Machine-learning estimates for materials that may not exist (not simulated directly).

When ZnIn2GeO6 (R3) is calculated with ML-r2SCAN shifted to the HSE06 gap, the predicted onset above band gap is 0.479 eV.
We ran ML-r2SCAN+rVV10 with HSE06 band edges on a missing arsenic atom (v(As)) in AgAsP2Se6 (P-31c, no. 163) (remark: further charges may be stable) and found that its transition level below conduction band (0/-1) is 1.29 eV.
When Ir5Mo4Nb (P4/mmm, no. 123) is calculated with ML-DFT-r2SCAN, the reflectance (633 nm) is 61.2 %.
We ran ML-DFT-r2SCAN on Ta4MnAg2BAuSe12 (P3m1, no. 156) and found that its interband ε2 (1.25 eV) is 4.76.
We ran ML-r2SCAN+rVV10 on RbSc3S4 (P63/mmc) and found that its Poisson ratio is 0.249.
We ran ML-r2SCAN shifted to the HSE06 gap on TiPtSr2O6 (R-3m, no. 166) and found that its refractive index at 589 nm is 2.40.
We ran ML-DFT-r2SCAN on Ta3HfSc2N6 (C2/m, no. 12) and found that its reflectance (633 nm) is 75.3 %.
When KW5ReAsTe7 (P1) is calculated with ML-DFT-r2SCAN, the Young's modulus is 47.4 GPa.
We ran ML-r2SCAN shifted to the HSE06 gap on CuBi3O6 (P2/m, no. 10) and found that its direct absorption at 589 nm is 13.4 per μm.
When Pb2Ru2O7 (C2/c) is calculated with ML-DFT-r2SCAN, the size of the spin polarisation at Fermi level is 0.4 %.
When InRuCa3P4 (R3m, no. 160) is calculated with ML-DFT-r2SCAN, the highest plasma frequency is 2.62 eV.
When Ni3CrY3Sr3F26 (P21, no. 4) is calculated with ML-r2SCAN+U, the vibrational free energy (100 K) is 46.8 meV/atom.
When YCrSO6 (P-31c) (at 300 K) is calculated with ML-r2SCAN+U, the tunnelling percent of conductivity is 3.1.
When Ir2Hf (I41/amd, no. 141) is calculated with ML-DFT-r2SCAN, the rms Fermi velocity is 5.09 ×10⁵ m/s.
We ran ML-DFT-PBEsol on Zr5YN4 (C2/m, no. 12) and found that its density is 6.83 g/cm³.
When Ga2GeSe4 (P-3m1) is calculated with ML-DFT-HSE06, the predicted band gap with spin-orbit coupling is 1.02 eV.